{"formula": "silicon carbide(100) slab", "sg": "F-43m", "case": "from the bulk band edges", "xc": "ML-r²SCAN", "valence band maximum below the vacuum level [eV]": 6.2}
{"formula": "molybdenum trioxide(010) slab", "sg": "Ama2", "case": "from the bulk band edges", "xc": "ML-HSE06", "valence band maximum below the vacuum level [eV]": 9.3}
{"formula": "LiPr2AsO6", "sg": "P21/c", "case": "(010) surface, from the bulk band edges", "xc": "ML-r²SCAN", "remark": "4f levels left out", "valence band maximum below the vacuum level [eV]": 6.8}
{"formula": "yttrium copper zinc arsenide (YCuZnAs2)", "sg": "P3m1", "case": "(10-10)-oriented surface, from the bulk band edges", "xc": "ML-HSE06", "valence band maximum below the vacuum level [eV]": 3.9}
{"formula": "Al1 C1 Lu1 O1(0001) slab", "sg": "R-3m", "case": "from the bulk band edges", "xc": "ML-HSE06", "valence band maximum below the vacuum level [eV]": 3.3}
{"formula": "Dy2(CN2)3", "sg": "Pnma", "case": "(100) surface, from the bulk band edges", "xc": "ML-r²SCAN", "remark": "4f levels left out", "valence band maximum below the vacuum level [eV]": 6.4}
{"formula": "zinc selenide(10-10) slab", "sg": "P6422", "case": "from the bulk band edges", "xc": "ML-r2SCAN+rVV10", "valence band maximum below the vacuum level [eV]": 5.7}
{"formula": "In2 Li1 P1 Te2(114) slab", "sg": "I-4m2", "case": "from the bulk band edges", "xc": "ML-r2SCAN+rVV10", "valence band maximum below the vacuum level [eV]": 5.4}
{"formula": "O16 Si1 Zr7(10-1) slab", "sg": "P1", "case": "from the bulk band edges", "xc": "ML-HSE06", "valence band maximum below the vacuum level [eV]": 7.3}
{"formula": "LaIn(PO4)2", "sg": "P-3m1", "case": "(10-10) surface, from the bulk band edges", "xc": "ML-HSE06", "valence band maximum below the vacuum level [eV]": 9.6}
{"formula": "InRuO4", "sg": "P21/c", "case": "(210) surface, from the bulk band edges", "xc": "ML-r²SCAN", "valence band maximum below the vacuum level [eV]": 6.7}
{"formula": "Hf2 N2 S1(10-12) slab", "sg": "P63/mmc", "case": "from the bulk band edges", "xc": "ML-HSE06", "valence band maximum below the vacuum level [eV]": 4.3}
{"formula": "sodium niobium sulfide (NaNbS6)", "sg": "Cc", "case": "(010)-oriented surface, from the bulk band edges", "xc": "ML-HSE06", "valence band maximum below the vacuum level [eV]": 5.7}
{"formula": "bismuth nitride(0001) slab", "sg": "R3m", "case": "from the bulk band edges", "xc": "ML-HSE06", "valence band maximum below the vacuum level [eV]": 4.3}
{"formula": "MnZrO4", "sg": "P21/c", "case": "(110) surface, from the bulk band edges", "xc": "ML-HSE06", "valence band maximum below the vacuum level [eV]": 8.5}
{"formula": "bismuth tin oxide (Bi2SnO4)", "sg": "P4/ncc", "case": "(001)-oriented surface, from the bulk band edges", "xc": "ML-r²SCAN", "valence band maximum below the vacuum level [eV]": 4.3}